Predictions of a model fitted to DFT for known or invented materials.

[ML-r2SCAN+rVV10] Cr (110)–1L-PtTe2 interface: unrelaxed work of separation W_sep = 2.0 J/m2
[ML-r2SCAN with HSE06 band edges] CsCdAsSe3 (space group P21/c), Cd vacancy, in the growth that favours it most (remark: further charges may be stable): midgap formation energy = 0.6 eV
[ML-r²SCAN] Tb8Si3GeH3F9 (space group No. 63) (remark: 4f levels left out): estimated electronic band gap = 0.1 eV
[ML-r2SCAN+rVV10] film of ZrTe2 (0001) (P-3m1) on MgTiO3 (01-12) (R-3), fit 3 (remark: this method failed a lab check): work of separation = 0.4 J/m2
[ML-r2SCANh] Cu2MgSiTe4 (space group No. 82): low-frequency dielectric constant = 10
[ML-r2SCAN+rVV10] two-layer GeTe (remark: this method failed a lab check): work of separation = 0.34 J/m2
[ML-r²SCAN] a-Hf–B–Nb–O (15 at.% Hf, 14.3 at.% B, 5.6 at.% Nb and 65.2 at.% O) (remark: a learned potential made the glass): static relative permittivity εr = 12
[ML-r²SCAN] TiRe on an InAlP2 (110) substrate: energy per unit interface area = 0.2 J/m2
[ML-r2SCAN+rVV10] KAs3S2O3 (space group No. 2): elastic shear modulus = 10 GPa
[ML-r2SCAN+U] Ni2TiO5 (space group No. 1): estimated electronic band gap = 0.4 eV
[ML-r²SCAN] Cs3Sc2AlF12 (space group No. 2): high-frequency relative permittivity = 2.2
[ML-r²SCAN] solid solution of iodine in molybdenum at a temperature of 800 K: intergranular segregation free energy = -1.7 eV
[ML-r²SCAN] Pt3Pb on an InAlP2 (001) substrate: energy per unit interface area = -0.6 J/m2
[ML-r2SCAN+rVV10 with HSE06 band edges] film of Ba (110) on CuAlO2 (01−12): Schottky barrier height for electrons = 0.9 eV
[ML-r²SCAN] Ti3Mo3Au2 (space group No. 12), (001) face: electron work function = 4.4 eV
[ML-r2SCAN+rVV10] Ima2 Ca2Al2O5(010) on P63mc ZnO(11-20) (remark: this method failed a lab check): work of separation = 2.0 J/m2
[ML-r2SCAN+D3] a-SiSeS (atomic ratio Si:Se:S = 21:23:56) (remark: a learned potential made the glass): E_form = -0.3 eV/atom
[ML-r2SCAN+rVV10] PtSi2As4 (space group P21), (001) surface: ionization potential = 5.3 eV
[ML-r2SCAN+rVV10 with HSE06 band edges] film of Cu3Au (111) on tetragonal zirconia-structured ZrO2 (001): Schottky barrier height for electrons = 1.2 eV
[ML-r²SCAN] a-Si–Al–Y–O–N (20.3 at.% Si, 10 at.% Al, 6.7 at.% Y, 58 at.% O and 5 at.% N) (remark: a learned potential made the glass): E_form = -3.0 eV/atom
[ML-r2SCAN+rVV10] VTeSe4 (space group C2/m): bulk modulus B = 32 GPa
[ML-r2SCAN+rVV10] Hg8Li10Br3NO8Pb (space group No. 2): hole effective mass mh* = 1.8 mₑ
[ML-r²SCAN] BaCuAuNi (space group No. 24): estimated electronic band gap = 0.0 eV
[ML-HSE06] amorphous Si72Sr28 oxynitride with 37% N (remark: a learned potential made the glass): estimated band gap including tail states = 4.2 eV
[ML-r2SCAN with hybrid band edges] amorphous Er0.5Zn0.5O0.91N0.23 on InAs (remark: a learned potential made the glass; this method failed a lab check; 4f levels left out): ΔEc (insulator minus the semiconductor) = 2.0 eV
[ML-r2SCAN+U] Mn2AlVO6 (space group No. 15), at 300 K: isotopically pure lattice thermal conductivity = 6 W/m-K
[ML-r2SCAN+rVV10 with HSE06 band edges] InSbS3 (001) (Pnma)/Si3N4 (0001) (P6_3/m) heterojunction, fit 2: valence band offset ΔEv (positive if lower in the substrate) = -0.4 eV
[ML-r²SCAN] cubic titanium pyrophosphate (space group No. 205): high-frequency relative permittivity = 3.4
[ML-HSE06+SOC] In0.3125Ga0.6875Sb/In0.25Al0.75As0.25Sb0.75 on In0.9375Ga0.0625P(001) (remark: this method failed a lab check): conduction band offset ΔEc (positive if lower in the first layer) = 0.2 eV
[ML-r²SCAN] Na2SrSnTe4 (space group No. 161): hole effective mass mh* = 0.8 mₑ
[an ML model of a learned potential] a-Sr–Si–O (25.5 at.% Sr, 16.3 at.% Si and 58.2 at.% O): specific mass = 3.8 g/cc
[an ML model of a dielectric-dependent hybrid+SOC] K0.5Ag0.5TaO3/BaTiO3 on KTaO3(001) (remark: this method failed a lab check): valence band offset ΔEv (positive if lower in the second layer) = -0.1 eV